{"compound": "Ag2La3Pd", "space_group": "Cmmm", "method": "ML-r²SCAN", "imaginary part of the interband dielectric function at 5 eV": 6.85}
{"compound": "MnP3S6Sc6V3", "space_group": "P312", "method": "ML-r²SCAN", "imaginary part of the interband dielectric function at 5 eV": 8.03}
{"compound": "AlO2Pd", "space_group": "P6_3/mmc", "method": "ML-r²SCAN", "imaginary part of the interband dielectric function at 5 eV": 2.65}
{"compound": "ZnFAu", "space_group": "P63/mmc", "method": "ML-r²SCAN", "imaginary part of the interband dielectric function at 5 eV": 3.13}
{"compound": "ErSTe", "space_group": "Pnma", "method": "ML-r²SCAN", "imaginary part of the interband dielectric function at 5 eV": 9.7}
{"compound": "Cd5Y6Zn", "space_group": "Cmmm", "method": "ML-r²SCAN", "imaginary part of the interband dielectric function at 5 eV": 4.98}
{"compound": "CaRhIrGa2", "space_group": "I-4m2", "method": "ML-r²SCAN", "imaginary part of the interband dielectric function at 5 eV": 5.42}
{"compound": "FeInRuZr", "space_group": "P4mm", "method": "ML-r²SCAN", "imaginary part of the interband dielectric function at 5 eV": 11.8}
{"compound": "Fe4Ir5Mn3P12Y", "space_group": "Imm2", "method": "ML-r²SCAN", "imaginary part of the interband dielectric function at 5 eV": 11.8}
{"compound": "CrN3Sr3", "space_group": "P6_3/m", "method": "ML-r²SCAN", "imaginary part of the interband dielectric function at 5 eV": 4.95}
{"compound": "Ge2Nd2Sc", "space_group": "P4/mbm", "method": "ML-r²SCAN", "imaginary part of the interband dielectric function at 5 eV": 9.5}
{"compound": "HfMgPd", "space_group": "Pnma", "method": "ML-r²SCAN", "imaginary part of the interband dielectric function at 5 eV": 7.72}
{"compound": "potassium graphite (KC8)", "method": "ML-r²SCAN", "imaginary part of the interband dielectric function at 5 eV": 1.88}
{"compound": "YCuZn2", "space_group": "P2/m", "method": "ML-r²SCAN", "imaginary part of the interband dielectric function at 5 eV": 6.98}
{"compound": "Cu3Ni", "space_group": "I4/mmm", "method": "ML-r²SCAN", "imaginary part of the interband dielectric function at 5 eV": 5.84}
{"compound": "B2IrTi2", "space_group": "C2", "method": "ML-r²SCAN", "imaginary part of the interband dielectric function at 5 eV": 11.3}